Estimated by a model fitted to DFT

diamond cubic Si [Fd-3m], Ag on Si's site next to interstitial Na; surrogate HSE06 (remark: shallow levels aren't counted); transition level above valence band (0/-1) 0.77 eV
polar orthorhombic HfO2, nitrogen substituting for oxygen next to nitrogen in place of one oxygen atom; ML-predicted HSE06 (remark: shallow levels aren't counted); ε(+4/+3) above the valence band maximum 1.53 eV
α-Al2O3, Cl substituting for O with the Ge-on-Al substitution as its nearest neighbour; ML-estimated HSE06 (remark: shallow levels aren't counted); thermodynamic charge transition level (-1/-2) from the valence band 7.34 eV
4H-SiC, Cd_Si substitutional defect as a nearest neighbour of a single Cl atom replacing C; ML-predicted HSE06; fixed-charge binding energy (q = +1) 3.65 eV
α-quartz SiO2 [P3221], nearest-neighbor pair of a Li interstitial and Nb replacing a Si atom; ML-HSE06; binding energy with pair and constituents neutral 3.11 eV
β-Ga2O3, Ta at a Ga site beside P substituting for O; surrogate HSE06 (remark: shallow levels aren't counted); +1/0 level, VBM-referenced 3.85 eV
GaN, Ru atom at an interstitial site, q = +4, wurtzite; surrogate r2SCAN; rate-limiting migration barrier 2.14 eV
diamond-cubic Ge [Fd-3m], S_Ge-Mn_i complex; surrogate HSE06; binding energy when E_F lies at the valence band's top 0.43 eV
zinc-blende InP [F-43m], Te_P substitution paired with a hydrogen interstitial; surrogate HSE06; binding energy (positive if they attract) (Te_P(+1) + H_i(+1) → Te_P–H_i(+2)) -0.37 eV
cubic BAs [F-43m], Se_As-H_i pair; ML-estimated HSE06; binding energy in the neutral charge state 2.03 eV
β-Si3N4 [P63/m], bromine substituting for nitrogen next to a lithium interstitial; estimated HSE06 (remark: shallow levels aren't counted); transition level below conduction band (+3/+1) 3.33 eV
zinc-blende GaAs [F-43m], Si on Ga's site next to Zr on Ga's site; estimated HSE06; defect-pair binding energy for Si_Ga(+1) + Zr_Ga(+1) + 2 e⁻ → Si_Ga–Zr_Ga(0) -0.22 eV